formula  method  VBO (SrSe relative to LaGaO<sub>3</sub>) [eV]
SrSe(100) (Fm-3m)/LaGaO<sub>3</sub>(110) (Pnma) heterojunction  ML-r2SCAN+rVV10 with HSE06 band edges  2.47